README: all listed values are machine-learned estimates of what the stated method would give and should not be cited as calculations or measurements. Some random noise has been added.

For the work of adhesion (energy per area to part the interface into relaxed surfaces, leaving the impurity where the energy is lower) for Rh (111) on LiTaO3 (10-10) with 3.6 nitrogen atoms per square nanometre between them (remark: not checked against measurements), the estimated DFT-r2SCAN value is 0.5 J/m².
Based on estimated DFT-r2SCAN, the relaxed work of adhesion for a layer of Ag (111) on a substrate of Si2N2O (010) with 11.6 atoms/nm² of hydrogen sandwiched between them (remark: not checked against measurements) is estimated at 0.1 J/m².
For a film of In (101) on C-ended WC (0001) with 4.6e14 atoms/cm² of carbon at the interface (remark: not checked against measurements), the film-substrate work of separation (including relaxation, with the impurity remaining on the surface where it is more stable) at the estimated DFT-r2SCAN level of theory is about 1.5 J/m².
Using estimated DFT-r2SCAN, we find that the relaxed work of separation for an interface holding titanium at 1.20 monolayer coverage between Tl (0001) and TaN-ended ε-TaN-type TaN (11-21) (remark: not checked against measurements) is 1.82 J/m².
As for Ir (001) in contact with Pd2Si (0001) across an interface containing a sheet density of 8.3e14 carbon atoms per cm² (remark: this method has passed no lab check, and failed one on pairs that react), the relaxed separation energy per unit area with estimated r²SCAN+rVV10 comes out at 2.5 J/m².
In estimated DFT-r2SCAN, the work of separation associated with rutile-type GeO2 (110) coated with Pt (111), with 9.8 atoms of hydrogen per square nanometre at the boundary (remark: not checked against measurements) is 0.0 J/m².
